Task: estimate the ML-r²SCAN with HSE06's shift result for amorphous Hf68Sr16Nb16 oxide (remark: a learned potential made the glass; this method failed a lab check).
Answer: estimated optical band gap Eg from the Tauc plot 4.6 eV

Q: What does ML-DFT (PBEsol) give for ZrCu₃Sn₂Pd₉ intermetallic (Fddd, orthorhombic)?
A: The electron-phonon resistivity at 300 K is 16 μΩ-cm.

Q: What does an ML model of a dielectric-dependent hybrid + SOC give for the interface of AgNbO₃ with Ba₀.₅Ca₀.₅Zr₀.₂₅Hf₀.₇₅O₃, pseudomorphic on SrZr₀.₅Hf₀.₅O₃(001) (remark: this method failed a lab check)?
A: The valence band step from Ba₀.₅Ca₀.₅Zr₀.₂₅Hf₀.₇₅O₃ to AgNbO₃ is 1.2 eV.

Task: estimate the ML-r2SCAN meta-GGA result for the strontium praseodymium scandium nitride SrPr₈Sc₇N₁₆ (P1, triclinic) (remark: 4f levels left out).
Answer: estimated band gap 0.0 eV

Q: What does ML-r2SCAN meta-GGA give for the tantalum niobium carbide TaNb₅C₆ (P6₃/mcm, hexagonal)?
A: The shear modulus G is 203 GPa.

Q: What does ML-r²SCAN+rVV10 give for the LiYF₄(112)–AgMg(110) interface (remark: this method failed a lab check)?
A: The work of separation W_sep is 0.6 J/m^2.

Task: estimate the ML-r2SCAN meta-GGA result for Ga₄SiO₈ (C2/m, monoclinic).
Answer: κL (avg., isotopically pure, 300 K, r2SCAN-BTE) 12 W/m-K

Q: What does ML-r²SCAN+rVV10 with HSE06 band edges give for the MgSiN₂(010)–Ir(001) interface?
A: The n-type barrier height is 3.3 eV.

Task: estimate the ML-r2SCAN meta-GGA result for the strontium calcium zinc fluoride SrCa₂ZnF₈ (P2/m, monoclinic).
Answer: effective hole mass 7 m_e

Q: What does ML-r²SCAN+U+rVV10 give for AsGe₆NbMoF₂₄ (P1, triclinic)?
A: The estimated band gap is 2.4 eV.

Q: What does ML-r²SCAN+U give for VCr₃Co₉Bi₁₂O₃₇ (R3m, rhombohedral)?
A: The effective hole mass is 11 m_e.

Task: estimate the ML-r²SCAN with HSE06 band edges result for the Zr₅Si₃/4H-SiC(0001̄) contact (remark: this method failed a lab check).
Answer: n-type barrier height 1.2 eV

Task: estimate the ML-r²SCAN+U result for the rubidium cobalt fluoride Rb₃Co₂F₇ (I4/mmm, tetragonal).
Answer: effective hole mass 31 m_e

Q: What does ML-r2SCAN meta-GGA give for a (101̄) slab of RbLi₆H₁₃Ir₂Pd (P2₁/c, monoclinic)?
A: The ionization potential is 4.0 eV.

Q: What does ML-r²SCAN+rVV10 with HSE06 band edges give for the Nb₂O₅(111)–Pd(111) interface?
A: The n-type barrier height is 1.0 eV.

Q: What does ML-r²SCAN+rVV10 give for the MgCO₃(101̄4)–Ni(001) interface (remark: this method failed a lab check)?
A: The work of separation W_sep is 0.7 J/m^2.

Task: estimate the ML-RPBE result for the (110) surface of InTaO4 (Cmmm).
Answer: DFT-RPBE adsorption energy E_ads of H 0.1 eV

Q: What does ML-r²SCAN+rVV10 give for H6PoO12 (Pba2)?
A: The compression modulus is 28 GPa.

Q: What does ML-r2SCAN meta-GGA give for non-crystalline In-Ga-Ge-O (cation ratio In:Ga:Ge = 71:16:13) (remark: a learned potential made the glass)?
A: The static dielectric constant is 15.

Q: What does ML-r²SCAN with HSE06 band edges give for Pr on O's site in K3Li2Nb5O15 (P4bm) (remark: further charges may be stable; 4f levels left out)?
A: The trap level Et − Ev (+/0) is 3.5 eV.

Q: What does ML-r2SCAN meta-GGA give for a (202̄1) slab of Lu₂AsS (P6₃/mmc, hexagonal)?
A: The E_vac − EF is 3.3 eV.

Q: What does ML-HSE06 hybrid DFT give for hafnium titanate (I4₁md, tetragonal)?
A: The electronic dielectric constant is 5.0.

Q: What does an ML model of a dielectric-dependent hybrid + SOC give for the interface of β-Ga₂O₃ with β-Al₀.₂₅In₀.₅Ga₁.₂₅O₃, pseudomorphic on β-Al₀.₂₅In₀.₂₅Ga₁.₅O₃(2̄01) (remark: this method failed a lab check)?
A: The conduction band step from β-Ga₂O₃ to β-Al₀.₂₅In₀.₅Ga₁.₂₅O₃ is 0.1 eV.

Q: What does ML-r²SCAN+rVV10 with HSE06 band edges give for L10 MnPt(101) on top of cubic SiC₂N₄(100) (remark: this method failed a lab check)?
A: The n-type barrier height is 3.5 eV.

Q: What does ML-r2SCAN meta-GGA give for Ra₂Ac₃Sc₄CuO₁₃ (Cm, monoclinic)?
A: The effective mass of electrons is 1.1 m_e.

Task: estimate the ML-r2SCAN meta-GGA result for Y₁₀Ag₃Sn₂Rh intermetallic (P1, triclinic).
Answer: estimated band gap 0.0 eV

Q: What does ML-r²SCAN and r²SCAN+rVV10 give for Mn3AsPo2 (I4/mmm)?
A: The εs is 16.

Task: estimate the ML-r2SCAN meta-GGA result for Rb2Sr2(CO3)3 (I213).
Answer: formation enthalpy -2.2 eV/atom

Task: estimate the ML-r²SCAN+rVV10 result for a V_O⁰ center in C₂₆H₂₈CoF₂N₄O₁₀ (P1̄, triclinic) (O-rich).
Answer: E_form 3.2 eV

Q: What does ML-r²SCAN+rVV10 give for Se₂O₆I₂F₂ (P2₁2₁2₁, orthorhombic)?
A: The effective mass of electrons is 2.1 m_e.

Q: What does ML-r²SCAN with hybrid band edges give for the a-Y₀.₆Si₀.₄O₁.₂₄N₀.₃₁–GaSb interface (remark: a learned potential made the glass; this method failed a lab check)?
A: The conduction band step from GaSb to Y₀.₆Si₀.₄O₁.₂₄N₀.₃₁ is 2.4 eV.

Task: estimate the ML-r2SCAN meta-GGA result for ScAg₈Zn₄ intermetallic (I4/mmm, tetragonal).
Answer: formation enthalpy -0.1 eV/atom